Calculated results with some random noise added

monoclinic HfO2 (space group P21/c), Sn on Hf's site next to Sn on Hf's site
functional: approximate DFT-HSE06
pair binding energy (Fermi level at the host's own trapped hole's level, positive = bound): 0.17 eV

elemental silicon (Si), C interstitial next to N on a lattice site
functional: approximate DFT-HSE06
pair binding energy (neutral pair from neutral constituents, positive = bound): 3.19 eV

3C-carborundum (space group #216), P incorporated on the Si sublattice next to B incorporated on the C sublattice
functional: approximate DFT-HSE06
pair binding energy (neutral pair from neutral constituents, positive = bound): 2.84 eV

bixbyite indium sesquioxide, H interstitial next to Ge incorporated on the In sublattice
functional: approximate DFT-HSE06
pair binding energy ((Ge_{In}–Hᵢ)•• from Ge_{In}• + Hᵢ•, positive = bound): -0.03 eV

indium gallium zinc oxide (InGaZnO₄) (space group #10), O interstitial next to Si incorporated on the Ga sublattice, an ordered alloy
functional: approximate DFT-HSE06
pair binding energy (neutral pair from neutral constituents, positive = bound): 0.46 eV

α-aluminium oxide, Al monovacancy next to C incorporated on the Al sublattice
functional: approximate DFT-HSE06
remark: C_Al–v_Al(-3) may not be converged; v_Al can rearrange into a lower defect
pair binding energy ((C_{Al}–V_{Al})′′′ from C_{Al}× + V_{Al}′′′, positive = bound): 0.69 eV

beta-gallia (space group #12), S incorporated on the O sublattice next to Li incorporated on the Ga sublattice
functional: approximate DFT-HSE06
pair binding energy ((Li_{Ga}–S_{O})′′ from Li_{Ga}′′ + S_{O}×, positive = bound): 0.42 eV